Estimated by a model fitted to DFT

crystal & functional & remark & work of separation (WoS) [J/m^2] \\
\hline
α-Pt₂Si(112) on an orthorhombic ScGe(010) substrate & ML-estimated r2SCAN+rVV10 & - & 2.78 \\
fcc Cu(110) on an α-CdP₂(100) substrate & ML-estimated r2SCAN+rVV10 & this method failed a lab check: work of separation & 1.69 \\